Estimated by a model fitted to DFT

[ML-r2SCAN+rVV10] Ru(0001) on Mo5Si3(101) (W5Si3 structure) (remark: this method has passed no lab check, and failed one on pairs that react): W_sep = 5.26 J/m^2